Within ML-r²SCAN+rVV10, Ga2Sb5 in #36 is found to have a Debye-averaged speed of sound of 2.07 km s⁻¹.
Within ML-r²SCAN, SnNb15LaRa2N7 in #123 is found to have a Debye-averaged speed of sound of 3.03 km s⁻¹.
Zn6PdNi in #25 was studied in ML-r²SCAN, where its Debye-averaged speed of sound equals 2.54 km s⁻¹.
Mg9GaSn15BiAu2 in R3m was studied in ML-r²SCAN, where its Debye-averaged speed of sound equals 1.84 km s⁻¹.